Estimated by a model fitted to DFT

Crystal, Symmetry, System, Method, Result
Ge, Fd-3m, "migration of interstitial Fe, diamond-cubic, charge +3", ML-r2SCAN, activation energy for migration 0.62 eV
InP, F-43m, "He atom at an interstitial site with charge +2, zinc-blende", estimated HSE06, rate-limiting migration barrier 1.07 eV
silicon, -, diffusing W interstitials in charge state +1, ML-estimated r2SCAN, energy barrier for diffusion (excluding formation) 2.06 eV
"hafnon, HfSiO4", -, interstitial Au [+3], estimated r2SCAN, activation energy for migration 0.93 eV